| Formula | Space group | System | Functional | Result |
|---|---|---|---|---|
| C3In3Y(10-10) slab | No. 194 | from the bulk band edges | ML-r²SCAN | conduction band minimum below the vacuum level 3.46 eV |
| N2STi3 | No. 194 | - | ML-r²SCAN | ε″(633 nm) 16.9 |
| As5Ga17O40Ti | No. 12 | - | ML-r²SCAN | vibrational free energy at 298 K 56 meV atom⁻¹ |
| RbGd3F10 | Fm-3m | (100) surface | ML-r²SCAN | occupied surface-state energy relative to the VBM 0.205 eV |
| In0.125Ga0.875As/In0.4375Al0.375Ga0.1875P on GaAs(001) | - | - | ML-HSE06 + SOC | predicted band gap Eg of the first layer 1.09 eV |
| As2FeRa2 | No. 166 | - | ML-r²SCAN+rVV10 and PBEsol+U | below-bandgap Fresnel reflectance 0.306 |
| Br12Cd4Li3Na | No. 9 | - | ML-r²SCAN shifted to the HSE06 gap + SOC | direct absorption coefficient at 589 nm 0.0 per μm |
| Ba3La2Sb4 | P212121 | - | ML-r²SCAN shifted to the HSE06 gap | ideal PCE at 0.5 μm absorber thickness (direct transitions only) 26.0 % |
| Sc3CP | I4/mmm | - | ML-r²SCAN | absorptive part of the interband relative permittivity at 5 eV 8.5 |
| MgO6Ta2 | No. 38 | - | ML-r²SCAN shifted to the HSE06 gap | Abbe number 26.2 |
| AgRb3S4Sb2Te | No. 8 | temperature: 300 K | ML-r²SCAN+rVV10 | median group velocity vg of the heat carriers 1.34 km s⁻¹ |
| CKNa3O7P | No. 4 | - | ML-r²SCAN | polaronic binding energy of a conduction electron 225 meV |
| Ag2Sb2Zn5 | No. 12 | - | ML-r²SCAN | width of the energy range where the principal components of Re ε differ in sign 0.000 eV |
| Zr3AuC2 | P41212 | - | ML-r²SCAN | density 8.66 g cm⁻³ |
| GaIn3Sb4 | P-43m | (100) surface, from the bulk band edges | ML-r²SCAN+rVV10 | conduction band minimum below the vacuum level 4.36 eV |
| C3Ca2 | No. 43 | - | ML-r²SCAN + SOC | r2SCAN Eg w/ SOC 1.39 eV |